Task: estimate the ML-HSE result for an orthorhombic HfScAgS4(011) slab (Imma, no. 74) (from the bulk band edges).
Answer: E_vac − E_VBM 4.99 eV

Task: estimate the ML-r²SCAN result for rhombohedral ZnNa2K2P2 (R-3m, no. 166) (remark: without LO-TO splitting).
Answer: maximum zone-center phonon frequency (no LO-TO splitting) 412 1/cm

Q: What does ML-r2SCAN+rVV10 give for the (101) surface of Zr2WSe7 (C2)?
A: The electron work function is 5.44 eV.

Task: estimate the ML-r²SCAN result for monoclinic Al2InCl7 (C2, no. 5) (remark: without LO-TO splitting).
Answer: maximum zone-center phonon frequency (no LO-TO splitting) 521 1/cm

Q: What does ML-r2SCAN with HSE06 band edges give for NbTe2 on top of AlGaN2(10-10) (remark: this method failed a lab check)?
A: The n-type Schottky barrier is 1.89 eV.

Task: estimate the ML-r²SCAN result for cubic Ir4YSr (F-43m, no. 216).
Answer: G 67 GPa

Task: estimate the ML-r²SCAN result for the (010) surface of PrFe2ZnC (Cmcm).
Answer: ΔE_H* (r2SCAN) -0.74 eV

Q: What does ML-r²SCAN give for monoclinic Bi3LiSe5 (C2/m, no. 12)?
A: The high-frequency dielectric constant is 14.4.

Task: estimate the ML-GW (G₀W₀@HSE06) result for NaLaMgWO6 (C2/m).
Answer: estimated bandgap 5.70 eV

Q: What does ML-r2SCAN with HSE06's shift give for non-crystalline 31.2Al2O3-28.8B2O3-22.4ZrO2-17.6SrO (mol%) (remark: a learned potential made the glass; this method failed a lab check)?
A: The estimated Tauc band gap is 5.82 eV.

Q: What does ML-r2SCAN+rVV10 with HSE06 band edges give for a KPrS2(0001) [R-3m]/CsPbBr3(010) [Pnma] junction (remark: 4f levels left out)?
A: The VBM of the film relative to the substrate is 0.23 eV.

Task: estimate the ML model of a dielectric-dependent hybrid + SOC result for β-Ga2O3/β-AlScO3 on β-Ga2O3(001) (remark: this method failed a lab check).
Answer: VBM of the first layer relative to the second layer 0.10 eV

Task: estimate the ML-r²SCAN result for amorphous Ni61Mo18Ta21 (remark: a learned potential made the glass; the modulus is about 15% above a fully relaxed glass's).
Answer: Young modulus 153 GPa

Q: What does ML-r2SCAN+U give for monoclinic RuNiLi4O6 (C2, no. 5)?
A: The estimated bandgap is 0.64 eV.

Task: estimate the ML-r2SCAN+rVV10 result for the (10-11) surface of ZrAs3 (R-3m).
Answer: electron work function 4.74 eV

Q: What does ML-r2SCAN and r2SCAN+rVV10 give for rhombohedral ScCe3Rb4S8 (R-3m, no. 166)?
A: The high-frequency dielectric constant is 4.59.

Q: What does an ML model of the study of a defect (r2SCAN, against HSE06's band edges) give for interstitial hydrogen (H_i) in orthorhombic NbBi3O7 (C2221, no. 20) (remark: further charges may be stable)?
A: The defect formation energy (DFE) with EF at the center of the band gap, under defect-favoring growth conditions is 0.29 eV.

Q: What does ML-r2SCAN+rVV10 give for ML GaS/NiSi2(110)?
A: The unrelaxed work of separation W_sep is 0.31 J/m2.

Q: What does ML-HSE give for NH4ScF4 (Pnma)?
A: The estimated bandgap is 8.77 eV.

Q: What does ML-r2SCAN+U give for Hf6ZrVGa4N4 (C2)?
A: The estimated bandgap is 0.00 eV.

Task: estimate the ML-r²SCAN result for AgBa2AlS4 (I-42m).
Answer: Tr(κL)/3 of the isotopically pure material at room temperature (BTE, r2SCAN functional) 1.12 W/m-K

Q: What does ML-HSE06 + SOC give for the In0.125Al0.875As0.3125P0.6875/GaAs1−xSbx (x = 0.75) heterojunction, coherently strained to (110)-oriented GaSb (remark: this method failed a lab check)?
A: The VBM of the first layer relative to the second layer is -0.88 eV.

Task: estimate the ML-r²SCAN result for the interface between crystalline IrW and a-HfO2, with 2 O/nm² at the interface (remark: a learned potential made the glass; this method failed a lab check).
Answer: effective metal work function 4.59 eV

Task: estimate the ML-r²SCAN result for a triclinic Ga4RbCs3As8S20(11-1) slab (P1, no. 1).
Answer: surface energy γ 0.20 J/m2

Q: What does ML-r²SCAN give for a neutral N vacancy in CrThN3 (Pm-3m) (N-rich)?
A: The E_form is -0.64 eV.

Q: What does an ML model of a learned potential give for non-crystalline Ge0.52Al0.38La0.1O1.509N0.168?
A: The volumetric mass density is 3.84 g/cm³.

Q: What does ML-r2SCAN+rVV10 give for orthorhombic MgTe4 (Pna21, no. 33)?
A: The heat of formation is -0.34 eV atom⁻¹.

Q: What does ML-r2SCAN+rVV10 with HSE06 band edges give for the interface between Fe(110) and LiTaO3(10−10) (lithium niobate type)?
A: The n-type Schottky barrier is 1.13 eV.

Q: What does ML-r2SCAN+rVV10 with HSE06 band edges give for the Ti3AlC2(0001) [P63/mmc]/La4O4Se3(100) [Amm2] interface (remark: this method failed a lab check)?
A: The n-type Schottky barrier is 0.51 eV.

Task: estimate the ML-r²SCAN result for RhPt4Au2 (R-3m).
Answer: incompressibility 224 GPa

Task: estimate the ML-r2SCAN+rVV10 result for non-crystalline 49In2O3-19Nb2O5-16Bi2O3-16La2O3 (mol%) (remark: a learned potential made the glass).
Answer: energy of formation -2.35 eV atom⁻¹

Task: estimate the ML-r2SCAN with HSE06's shift result for amorphous Te56Nb29Ti15 oxide (remark: a learned potential made the glass; this method failed a lab check).
Answer: estimated Tauc band gap 3.62 eV